Estimates, from a fitted model

# ML-estimated band gap [electron volts]; ML-estimated room-temperature thermal conductivity [W/(m K)]; ML-estimated bulk modulus [GPa]; ML-estimated Vickers hardness H_V [gigapascals]; ML-estimated shear modulus [GPa]
Ce0.68Ho0.32O1.8 is 3.2, 5.7, 172, 8.1, 76
La3Lu0.4Cr0.6Se6 is 1.0, 0.77, 68, 2.71, 30
In1.9Cu0.14Se2.86 is 1.4, 1.45, 34.4, 1.87, 15
C2.25Pt0.75H3ON2Cl is 3.2, 1.85, 13.2, 1.59, 7.2
Hf0.04Ti0.96Se2 is 0.07, 3.58, 38.6, 1.37, 23
LiBr0.04Cl0.96 is 8.8, 2.62, 33.6, 0.328, 21
Cd3AgSbS6 is 2.0, 0.63, 39.9, 1.64, 16
Sn0.97Ge0.03F4 is 6.1, 4.27, 35.9, 2.59, 33
Mg3As1.98P0.02 is 1.9, 3.52, 53, 2.88, 27
Cu1.1Ag0.9ZnSnSe4 is 1.0, 1.47, 55, 2.09, 21
K2NbAgSe4 is 2.2, 0.79, 17.9, 1.07, 7.7
CoSF [P4/nmm] is 1.9, 5.7, 73, 5.3, 42
Na2SrGeS3.95Se0.05 is 3.7, 1.42, 34.4, 1.95, 18
CaTiSe3 is 0.34, 0.77, 55, 2.06, 25
SrAlFeO4 is 3.0, 3.73, 94, 6.4, 41
NaAsS1.88O0.12 is 2.3, 1.02, 21.1, 0.87, 11